Sc6Co2Ge (space group Immm), (010) surface; ML-r2SCAN; adsorption energy of O by r2SCAN: -3.67 eV
Cu2Ni (space group Immm), (010) surface plane; ML-RPBE; adsorption energy of C by RPBE: 2.48 eV